Estimates for ideal, clean interfaces

With ML-predicted r2SCAN+rVV10, we obtain for P4/nmm ZrS(001) on C2/c BiVO4(010) (remark: this method failed a lab check: work of separation) a work of separation of 1.5 J/m².
With ML-predicted r2SCAN+rVV10, we obtain for I4/mmm MoSi2(110) on Fm-3m Cu(111) a work of separation of 3.6 J/m².
With ML-predicted r2SCAN+rVV10, we obtain for I222 Ag2BaSnS4(001) on I-42d CdSnP2(110) a work of separation of 0.5 J/m².
Calculations on P-31m Ta2N(10-10) on P42/n Nb3Si(100) with ML-predicted r2SCAN+rVV10 yield a work of separation of 5.1 J/m².
With ML-predicted r2SCAN+rVV10, we obtain for Pm-3m YZn(100) on R-3 ZnTiO3(0001) (remark: this method failed a lab check: work of separation) a work of separation of 2.8 J/m².
Calculations on F-43m BeTe(100) on Fd-3m MgAl2O4(100) with ML-predicted r2SCAN+rVV10 yield a work of separation of 2.5 J/m².
With ML-predicted r2SCAN+rVV10, we obtain for Fm-3m Au(110) on Immm CsS(101) (remark: this method failed a lab check: work of separation) a work of separation of 0.6 J/m².
Calculations on P63/mmc Tc(10-11) on Im-3m Nb(110) with ML-predicted r2SCAN+rVV10 yield a work of separation of 5.4 J/m².
Calculations on P42/nmc HfO2(100) on I-42d CuBS2(101) with ML-predicted r2SCAN+rVV10 yield a work of separation of 1 J/m².
With ML-predicted r2SCAN+rVV10, we obtain for Pm-3m HoTl(110) on P-3m1 Ag2F(01-11) a work of separation of 2.6 J/m².
Calculations on Fm-3m LuS(100) on P4/mmm NbIr(100) with ML-predicted r2SCAN+rVV10 yield a work of separation of 3.2 J/m².
Calculations on Fm-3m NdTe(100) on Im-3m Ir3Ge7(110) with ML-predicted r2SCAN+rVV10 yield a work of separation of 1.6 J/m².
Calculations on Fm-3m ZrC(100) on C2/m NbSb2(10-1) with ML-predicted r2SCAN+rVV10 yield a work of separation of 1.3 J/m².
With ML-predicted r2SCAN+rVV10, we obtain for R-3m Bi2Se3(0001) on I-42m Cu2CdGeTe4(110) a work of separation of 0.3 J/m².
Calculations on Fd-3m LuRh2(110) on P42/nmc HfO2(100) with ML-predicted r2SCAN+rVV10 (remark: this method failed a lab check: work of separation) yield a work of separation of 1.9 J/m².
Calculations on Fm-3m CoSi2(110) on I41/amd ZrSiO4(100) with ML-predicted r2SCAN+rVV10 (remark: this method failed a lab check: work of separation) yield a work of separation of 1 J/m².
With ML-predicted r2SCAN+rVV10, we obtain for Im-3m Nb(110) on Pm-3m ScPd3(100) a work of separation of 4.5 J/m².
Calculations on Pm-3m AuZn(100) on Pm-3m YMg(110) with ML-predicted r2SCAN+rVV10 yield a work of separation of 3.2 J/m².
With ML-predicted r2SCAN+rVV10, we obtain for Pbcn W2C(101) on P63/mmc Nb2AlC(10-10) a work of separation of 4.3 J/m².
With ML-predicted r2SCAN+rVV10, we obtain for P63/mmc Ru(0001) on Pnma Sb2S3(100) (remark: this method failed a lab check: work of separation) a work of separation of 2.2 J/m².
With ML-predicted r2SCAN+rVV10, we obtain for I4/m Ti5Se4(100) on Pnma SrCaSn(100) (remark: this method failed a lab check: work of separation) a work of separation of 1 J/m².
With ML-predicted r2SCAN+rVV10, we obtain for the interface between Pt(111) and V2O5(001) (remark: this method failed a lab check: a work of adhesion's change between two substrates) a work of separation of 0.7 J/m².
With ML-predicted r2SCAN+rVV10, we obtain for Pnma P2O5(100) on P2/c LuTaO4(010) a work of separation of 0.3 J/m².
With ML-predicted r2SCAN+rVV10, we obtain for F-43m AlSb(111)A on R-3m RbTbSe2(0001) a work of separation of 0.3 J/m².
With ML-predicted r2SCAN+rVV10, we obtain for Fm-3m Pt(111) on Pm-3n Mo3Ge(100) a work of separation of 4.6 J/m².
Calculations on P63/mmc Lu(10-10) on P212121 BaSiO3(001) with ML-predicted r2SCAN+rVV10 (remark: this method failed a lab check: work of separation) yield a work of separation of 1.4 J/m².
With ML-predicted r2SCAN+rVV10, we obtain for I4/mcm CuAl2(211) on P63/mmc Cd(0001) a work of separation of 1.4 J/m².
With ML-predicted r2SCAN+rVV10, we obtain for the interface between Cu3Au(111) and Ti2N(110) (remark: this method has passed no lab check, and failed one on pairs that react) a work of separation of 3.2 J/m².
With ML-predicted r2SCAN+rVV10, we obtain for R-3 Y6WO12(11-20) on Fm-3m SrS(100) a work of separation of 0.9 J/m².
With ML-predicted r2SCAN+rVV10, we obtain for Pmn21 Ag3PS4(010) on P-3m1 Sm2O2S(0001) a work of separation of 0.6 J/m².
With ML-predicted r2SCAN+rVV10, we obtain for the interface between Sb(0001) and Y2Si2O7(110) (remark: this method failed a lab check: a work of adhesion's change between two substrates) a work of separation of 0.3 J/m².
Calculations on Cmmm Nb5B6(010) on P21/c LaVO4(010) with ML-predicted r2SCAN+rVV10 (remark: this method failed a lab check: work of separation) yield a work of separation of 2.2 J/m².